Predictions of a model fitted to DFT for possibly hypothetical materials (not calculations)

At the ML-r2SCAN+rVV10 with HSE06 band edges level, a strontium antisite on the calcium site in trigonal SrCa2Se3 (space group P-3m1) (in the growth that favours it most) (remark: further charges may be stable) shows a defect formation energy E^f for a mid-gap Fermi level of 0.08 eV. According to ML-r2SCAN, CoCu3Al6 (space group Pma2) has a Drude plasma energy ħΩ_p of 4.65 eV.